Surrogate-model predictions

{"compound": "P63/mmc NbSe2(0001) on Cmcm AgCuS(110)", "method": "ML-r2SCAN+rVV10", "remark": "this method failed a lab check: work of separation", "W_sep [J/m²]": 0.6}
{"compound": "tetragonal Ta2Si(211)/α-Ti2Se(010)", "method": "ML-r2SCAN+rVV10", "W_sep [J/m²]": 3.3}
{"compound": "P63/mmc GaS(0001) on Pbam Pb3O4(110)", "method": "ML-r2SCAN+rVV10", "W_sep [J/m²]": 0.3}
{"compound": "tetragonal Co2B(110)/pyrochlore Bi2Ir2O7(111)", "method": "ML-r2SCAN+rVV10", "W_sep [J/m²]": 3.1}